Surrogate-model predictions

{"formula": "3C-SiC", "case": "Ca_C-Zn_Si complex", "xc": "ML-predicted HSE06", "binding energy evaluated at the conduction band's bottom [eV]": 0.01}
{"formula": "monoclinic HfO2", "case": "fluorine interstitial beside niobium substituting for hafnium", "xc": "ML-predicted HSE06", "fixed-charge binding energy (q = -1) [eV]": 0.14}
{"formula": "wurtzite GaN", "case": "1NN complex of the Cu interstitial with one Ga atom in an interstitial position", "xc": "estimated HSE06", "energy lowering upon pairing, Cu_i(-1) + Ga_i(+1) → Cu_i–Ga_i(0) [eV]": 1.66}
{"formula": "α-Al2O3", "sg": "R-3c", "case": "Sn_Al substitutional defect as a nearest neighbour of an extra Cu atom between lattice sites", "xc": "ML-predicted HSE06", "E_B (neutral) [eV]": 3.14}
{"formula": "cubic In2O3", "case": "K at an interstitial site next to F at a site normally held by O", "xc": "ML-predicted HSE06", "defect-pair binding energy for F_O(+1) + K_i(+1) → F_O–K_i(+2) [eV]": -0.3}
{"formula": "wurtzite AlN", "case": "Ga on Al's site next to Sr on Al's site", "xc": "ML-HSE06", "pair binding energy (Ga_Al(0) + Sr_Al(-1) → Ga_Al–Sr_Al(-1)) [eV]": -0.03}
{"formula": "Hf0.5Zr0.5O2 in hafnia's polar orthorhombic form, with Hf and Zr in alternate (001) planes", "case": "nearest-neighbour configuration of a single F interstitial and the Ga_Zr substitutional defect", "xc": "ML-HSE06", "fixed-charge binding energy for Ga_Zr(-3) + F_i(-1) → Ga_Zr–F_i(-4) [eV]": 0.2}
{"formula": "SiGe, ordered as zinc blende (the real alloy is random)", "case": "chromium atom occupying a germanium site next to substitutional antimony on the silicon sublattice", "xc": "ML-predicted HSE06", "complex binding energy for total charge +1 [eV]": 0.48}
{"formula": "silicon", "case": "nearest-neighbor pair of a Re_Si substitution and substitutional C on the Si sublattice", "xc": "surrogate HSE06", "energy lowering upon pairing, C_Si(0) + Re_Si(0) → C_Si–Re_Si(0) [eV]": 0.57}
{"formula": "β-Ga2O3", "sg": "C2/m", "case": "substitutional Zr on the Ga site and the F-on-O substitution on neighbouring sites", "xc": "ML-HSE06", "binding energy at E_F = mid-gap [eV]": -0.62}
{"formula": "zinc-blende GaAs", "sg": "F-43m", "case": "first-neighbour pair formed by a single H interstitial and C substituting for Ga", "xc": "ML-predicted HSE06", "binding energy for E_F pinned at mid-gap [eV]": 1.59}
{"formula": "monoclinic ZrO2", "sg": "P21/c", "case": "S_O substitutional defect next to a single F interstitial", "xc": "ML-predicted HSE06", "complex binding energy for total charge +3 [eV]": 2.21}
{"formula": "2H-WSe2", "sg": "P63/mmc", "case": "Li on W's site next to interstitial H", "xc": "ML-estimated HSE06", "association energy for Li_W(-2) + H_i(+1) → Li_W–H_i(-1) [eV]": 1.5}
{"formula": "rutile SnO2", "sg": "P42/mnm", "case": "nearest-neighbour pair of P on the Sn sublattice and Sb occupying one Sn site", "xc": "ML-predicted HSE06", "binding energy of the +2 complex [eV]": -0.23}